Q: What does ML-r2SCAN+rVV10 with HSE06 band edges give for monolayer gallium(II) sulfide supported on vanadium nitride (100) (remark: this method failed a lab check)?
A: The φ<sub>Bn</sub> is 0.40 eV.

Task: estimate the ML-r2SCAN+rVV10 with HSE06 band edges result for monolayer MoSSe (S side down) supported on molybdenum (110) (remark: this method failed a lab check).
Answer: φ<sub>Bn</sub> 0.65 eV

Task: estimate the ML-r2SCAN+rVV10 with HSE06 band edges result for monolayer hafnium disulfide supported on titanium (10-11) (remark: this method failed a lab check).
Answer: φ<sub>Bn</sub> 0.54 eV

Task: estimate the ML-r2SCAN+rVV10 with HSE06 band edges result for monolayer WSi<sub>2</sub>N<sub>4</sub> supported on hafnium nitride (100) (remark: this method failed a lab check).
Answer: φ<sub>Bn</sub> -0.02 eV

Q: What does ML-r2SCAN+rVV10 with HSE06 band edges give for monolayer hafnium diselenide supported on AuIn<sub>2</sub> (111) (remark: this method failed a lab check)?
A: The φ<sub>Bn</sub> is 0.21 eV.

Task: estimate the ML-r2SCAN+rVV10 with HSE06 band edges result for monolayer BiOI on TiC(100) (remark: this method failed a lab check).
Answer: φ<sub>Bn</sub> -0.18 eV

Task: estimate the ML-r2SCAN+rVV10 with HSE06 band edges result for monolayer WSi<sub>2</sub>N<sub>4</sub> supported on palladium (111) (remark: this method failed a lab check).
Answer: φ<sub>Bn</sub> 1.34 eV

Q: What does ML-r2SCAN+rVV10 with HSE06 band edges give for monolayer lead iodide supported on gold (110) (remark: this method failed a lab check)?
A: The φ<sub>Bn</sub> is 0.14 eV.